Na5VWS8 (P-4); ML-r2SCAN+rVV10 (remark: without LO-TO splitting); highest Γ-point phonon frequency: 493 cm-1
Cr2GeN (R-3m); ML-DFT-r2SCAN; modulus of rigidity: 74 GPa
CsTiTcO7 (010) (Cmc2_1); ML-r2SCAN+U+rVV10; valence band maximum below the vacuum level: 5.7 eV
LiLaTiSiO6 (Pmm2); ML-DFT-PBEsol; modulus of rigidity: 68 GPa
ScGaO3 (100) (Pbcn), from the bulk band edges; ML-DFT-HSE06; valence band maximum below the vacuum level: 8.0 eV
NaAgZrTe3 (100) (P2_1/m); ML-r2SCAN+rVV10; surface energy per unit area: 0.4 J/m²
ordered SrTe0.25Se0.75 (Pmm2); ML-B3LYP; static dielectric constant κ: 10
SrS(100) covered by Zr2Si(101); ML-r2SCAN+rVV10 with HSE06 band edges (remark: this method failed a lab check); Schottky barrier to the conduction band: 0.4 eV
K2Pd3HfO6 (R-3m); ML-DFT-r2SCAN; enthalpy of formation: -1.7 eV per atom
Zr3Pd2Ga4 (C2/m); ML-r2SCAN+D4; bulk modulus B: 137 GPa
Na(110) in contact with Ta2O5(100) (B-type pentoxide structure); ML-r2SCAN+rVV10 (remark: this method failed a lab check); separation work: 0.9 J/m²
amorphous Ta-doped HfO2 (22 cation % Ta); ML-r2SCAN+rVV10 (remark: a learned potential made the glass); ΔE_form: -3.6 eV per atom